Estimated by a model fitted to DFT

| Compound | Functional | Remark | Separation work [J m-2] |
|---|---|---|---|
| cubic Ca(100)/B2 TlCl(110) stack | surrogate r²SCAN+rVV10 | this method failed a lab check: work of separation | 1 |
| R-3m Pt3Te4(0001) on Cmcm ZrTe5(010) | surrogate r²SCAN+rVV10 | - | 0.3 |
| trigonal Co$_{2}$AlSi$_{2}$(11$\bar{2}$0)/hexagonal NdGa$_{2}$(10$\bar{1}$1) stack | surrogate r²SCAN+rVV10 | - | 2.5 |
| CsCl-type PrMg(110)/delafossite PtCoO$_{2}$(0001) stack | surrogate r²SCAN+rVV10 | - | 5.3 |
| hexagonal Tb(10$\bar{1}$0)/cubic Mg$_{2}$Si(111) stack | surrogate r²SCAN+rVV10 | this method failed a lab check: work of separation | 1.7 |
| I4/mmm Sr4P2O(001) on Fm-3m NaH(100) | surrogate r²SCAN+rVV10 | - | 0.4 |
| FeSi-type PdGa(110)/rhombohedral CsICl$_{2}$(11$\bar{2}$0) stack | surrogate r²SCAN+rVV10 | this method failed a lab check: work of separation | 0.9 |
| cubic SrN$_{2}$O$_{6}$(110)/cubic La$_{2}$Hf$_{2}$O$_{7}$(110) stack | surrogate r²SCAN+rVV10 | - | 0.7 |
| tetragonal Zr$_{5}$Te$_{4}$(110)/rhombohedral NaInS$_{2}$(10$\bar{1}$4) stack | surrogate r²SCAN+rVV10 | this method failed a lab check: work of separation | 1 |
| P-3m1 Mg3Sb2(01-11) on Pbcm PbO(100) | surrogate r²SCAN+rVV10 | - | 0.3 |
| Fm-3m Ni(100) on P213 FeSi(100) | surrogate r²SCAN+rVV10 | this method failed a lab check: work of separation | 4.3 |
| MgCu2-type YPt$_{2}$(100)/hcp Er(10$\bar{1}$0) stack | surrogate r²SCAN+rVV10 | - | 3.7 |
| orthorhombic Y$_{4}$C$_{5}$(100)/TiO$_{2}$(112) [I4$_{1}$/amd] stack | surrogate r²SCAN+rVV10 | this method failed a lab check: work of separation | 1.6 |
| monoclinic NbSb$_{2}$(001)/B1 HoN(100) stack | surrogate r²SCAN+rVV10 | this method failed a lab check: work of separation | 1.9 |
| tetragonal Mo$_{2}$N(101)/B1 TbTe(100) stack | surrogate r²SCAN+rVV10 | - | 2.7 |
| P4/mbm Ta3B2(100) on Fm-3m NaBr(100) | surrogate r²SCAN+rVV10 | this method failed a lab check: work of separation | 0.6 |